Estimates from a network trained on simulations for known or invented materials (not simulated directly):

Calculations on a Na_{i} center in titanium trisulfide (TiS3) (#11) with an ML model of the study of a defect (r²SCAN+rVV10, against HSE06's band edges) (remark: further charges may be stable) yield a defect formation enthalpy at mid-gap EF under the growth conditions most favourable to the defect of 1.2 eV. Calculations on a Ga_{O} center in Y3ScO6 (#206) with an ML model of the study of a defect (r²SCAN, against HSE06's band edges) (remark: further charges may be stable) yield a defect formation enthalpy at mid-gap EF under the growth conditions most favourable to the defect of 2.4 eV.